Machine-learning estimates for materials that may not exist.

compound & symmetry & theory & remark & result \\
\hline
AuS4 & C2/m & ML-r²SCAN+rVV10 & - & λ at the reflectance dip 537 nm \\
NaSm3SiS7 & P1 & ML-r²SCAN shifted to the HSE06 gap & - & birefringence at 589 nm 0.031 \\
B7Se10 & R32 & ML-r²SCAN+rVV10 and r²SCAN & - & k²_max (thickness-shear mode) 0.2 % \\
ZnCr2O4 (100) [Fd-3m] covered by YH2 (111) [Fm-3m] & - & ML-r²SCAN+rVV10 with HSE06 band edges & this method failed a lab check & Schottky barrier Φp 2.33 eV \\